# Output of a DFT surrogate

the Fe3Mn(201) surface in P4/mmm was studied in ML-r²SCAN, where its E_surf equals 2.3 J/m2.
Within ML-r2SCAN with HSE06 band edges, the point defect Sb_Zr in TiZrPb2O6 in R3m (in the growth that favours it most) (remark: further charges may be stable) is found to have a formation energy (E_F = E_g/2) of -0.4 eV.
Within ML-r²SCAN, Hf4ScN in C2/c is found to have a formation energy from the elements of -0.7 eV atom⁻¹.
amorphous Hf61Si20Nb19 oxide was studied in ML-r2SCAN with HSE06's shift (remark: a learned potential made the glass; this method failed a lab check), where its predicted Tauc-plot optical bandgap equals 4.5 eV.
KNbO3/BaxSr1−xTiO3 (x = 0.5) (substrate: Ba0.5Pb0.5TiO3(001)) was studied in an ML model of a dielectric-dependent hybrid + spin-orbit coupling (remark: this method failed a lab check), where its hole barrier from KNbO3 into Ba0.5Sr0.5TiO3 equals -0.2 eV.
Within ML-r²SCAN, Ba2Y(GeO3)2Br3 in Pbcn (remark: without LO-TO splitting) is found to have a maximum zone-center phonon frequency (no LO-TO splitting) of 849 1/cm.
Within ML-r2SCAN+rVV10, P42/mnm SnO2(101) on I-42m Zr3GeO8(101), fit 2 (remark: this method failed a lab check) is found to have an ideal work of separation of 1.9 J/m2.
WSr2O5 in Cmcm was studied in ML-r²SCAN, where its shear modulus G equals 33 GPa.
the Mo3V2Ta2(20-1) surface in C2/m was studied in ML-RPBE, where its adsorption energy of atomic nitrogen at the GGA-RPBE level equals -2.2 eV.
Within ML-r2SCAN+rVV10, Se26H8F2P4S4 in P-1 is found to have an incompressibility of 13 GPa.
Within ML-r2SCANh, NaNbOF4 in P4/n is found to have a total (electronic + ionic) dielectric constant of 7.
Ti2Hf2CN3 in P4/mmm was studied in ML-r²SCAN, where its ρ(300 K) equals 22 uOhm cm.